Values estimated by a neural network for known or invented materials (not calculations):

With ML-DD-RSH-CAM, we obtain for Se vacancy in Li3Ga3Te4Se2 (C2) (remark: further charges may be stable) an acceptor ionization energy (0/1-) of 2.35 eV.

With ML-DD-RSH-CAM, we obtain for antisite Cd on the S sublattice (Cd_S) in Mg3CdS4 (No. 160) (remark: further charges may be stable) an acceptor ionization energy (0/1-) of 4.16 eV.

Calculations on an Al-for-Si substitution (Al_Si) in ZnSiAsP (No. 9) with ML-HSE06 (remark: further charges may be stable) yield an acceptor ionization energy (0/1-) of 0.03 eV.

With ML-HSE06, we obtain for a Mg-for-Ga substitution (Mg_Ga) in Hg2AgGaBa4Sb2Te5 (No. 2) (remark: further charges may be stable) an acceptor ionization energy (0/1-) of 0.07 eV.

With ML-r2SCAN+rVV10 with HSE06 band edges, we obtain for a Li-for-Cd substitution (Li_Cd) in CdMg3Te4 (No. 115) (remark: further charges may be stable) an acceptor ionization energy (0/1-) of 0.48 eV.

Calculations on a Li-for-Ca substitution (Li_Ca) in AlGaCaS4 (No. 63) with ML-DD-RSH-CAM (remark: further charges may be stable) yield an acceptor ionization energy (0/1-) of 1.17 eV.

Calculations on a Co-for-Sc substitution (Co_Sc) in ScYSe3 (No. 12) with ML-r2SCAN+rVV10 with HSE06 band edges (remark: further charges may be stable) yield an acceptor ionization energy (0/1-) of 0.51 eV.

With ML-HSE06, we obtain for Ni on H's site in C11H16BNO4 (P21) (remark: further charges may be stable) an acceptor ionization energy (0/1-) of 3.74 eV.

With ML-r2SCAN+rVV10 with HSE06 band edges, we obtain for a C-site vacancy (V_C) in C20H24BrNO3 (No. 1) (remark: further charges may be stable) an acceptor ionization energy (0/1-) of 3.98 eV.

Calculations on a Ga-for-Sb substitution (Ga_Sb) in ZnSb (No. 61) with ML-r2SCAN with HSE06 band edges (remark: further charges may be stable) yield an acceptor ionization energy (0/1-) of 0.05 eV.

Calculations on an Al-for-Pb substitution (Al_Pb) in Pb3Li14Rb2O14 (No. 71) with ML-HSE06 (remark: further charges may be stable) yield an acceptor ionization energy (0/1-) of 1.16 eV.

Calculations on O on Br's site in Sr2MoO2Br (R-3m) with ML-r2SCAN with HSE06 band edges (remark: further charges may be stable) yield an acceptor ionization energy (0/1-) of 0.98 eV.

With ML-HSE06, we obtain for a Sb-for-Se substitution (Sb_Se) in W3Al2Se12 (No. 144) (remark: further charges may be stable) an acceptor ionization energy (0/1-) of 0.85 eV.

With ML-r2SCAN with HSE06 band edges, we obtain for Ag on Zn's site in AgZn2GaSe4 (I-42m) (remark: further charges may be stable) an acceptor ionization energy (0/1-) of 0.45 eV.

Calculations on antisite Si on the Te sublattice (Si_Te) in SiTe2 (No. 122) with ML-r2SCAN with HSE06 band edges (remark: further charges may be stable) yield an acceptor ionization energy (0/1-) of 1.00 eV.

Calculations on a Ni-for-Mg substitution (Ni_Mg) in MgSiP2 (No. 33) with ML-r2SCAN with HSE06 band edges (remark: further charges may be stable) yield an acceptor ionization energy (0/1-) of 1.46 eV.

Calculations on an Al interstitial (Al_i) in Al2SrO4 (No. 63) with ML-HSE06 (remark: further charges may be stable) yield an acceptor ionization energy (0/1-) of 5.67 eV.

Calculations on Pt on N's site in Li8N2Se (I41md) with ML-r2SCAN with HSE06 band edges (remark: further charges may be stable) yield an acceptor ionization energy (0/1-) of 2.39 eV.

Calculations on an Al-for-Ge substitution (Al_Ge) in K3Ge(OCl)W3·Cl2O (No. 2) with ML-r2SCAN with HSE06 band edges (remark: further charges may be stable) yield an acceptor ionization energy (0/1-) of 0.97 eV.

Calculations on antisite B on the Fe sublattice (B_Fe) in β-FeB4O7 with ML-r2SCAN with HSE06 band edges (remark: further charges may be stable) yield an acceptor ionization energy (0/1-) of 3.51 eV.

Calculations on a S-for-F substitution (S_F) in C8H4F3N (No. 14) with ML-HSE06 (remark: further charges may be stable) yield an acceptor ionization energy (0/1-) of 2.73 eV.

Calculations on a H-for-Se substitution (H_Se) in BeZnSe2 (No. 160) with ML-DD-RSH-CAM (remark: further charges may be stable) yield an acceptor ionization energy (0/1-) of 1.32 eV.

Calculations on Mn on In's site in InAlAs2 (I-42d) with ML-DD-RSH-CAM (remark: further charges may be stable) yield an acceptor ionization energy (0/1-) of 0.25 eV.

With ML-DD-RSH-CAM, we obtain for a Ge-for-P substitution (Ge_P) in CdP2 (No. 96) (remark: further charges may be stable) an acceptor ionization energy (0/1-) of 0.82 eV.

With ML-r2SCAN with HSE06 band edges, we obtain for a Co-for-Ge substitution (Co_Ge) in CuY3GeSe7 (No. 173) (remark: further charges may be stable) an acceptor ionization energy (0/1-) of 0.48 eV.

Calculations on a Gd-for-Ni substitution (Gd_Ni) in PbSn4NiCeSr6 (No. 1) with ML-r2SCAN+rVV10 with HSE06 band edges (remark: further charges may be stable; 4f levels left out) yield an acceptor ionization energy (0/1-) of 0.52 eV.

Calculations on a Mg-for-In substitution (Mg_In) in InAgS2 (No. 33) with ML-r2SCAN with HSE06 band edges (remark: further charges may be stable) yield an acceptor ionization energy (0/1-) of 0.10 eV.

With ML-r2SCAN with HSE06 band edges, we obtain for an Au interstitial (Au_i) in AuLiBa4O6 (No. 63) (remark: further charges may be stable) an acceptor ionization energy (0/1-) of 2.48 eV.

Calculations on a N-for-O substitution (N_O) in VMgBiO5 (No. 14) with ML-r2SCAN with HSE06 band edges (remark: further charges may be stable) yield an acceptor ionization energy (0/1-) of 1.70 eV.

With ML-DD-RSH-CAM, we obtain for antisite Cu on the In sublattice (Cu_In) in In2CuAgTe4 (No. 2) (remark: further charges may be stable) an acceptor ionization energy (0/1-) of 0.04 eV.

Calculations on an Al-site vacancy (V_Al) in Al2SiSe (No. 122) with ML-r2SCAN with HSE06 band edges (remark: further charges may be stable) yield an acceptor ionization energy (0/1-) of 0.91 eV.